Learned estimates of DFT results for known or invented materials (not first-principles results):

- Ba4SrMgGe4O14 (space group Cm): ML-HSE06 electronic dielectric constant 3.00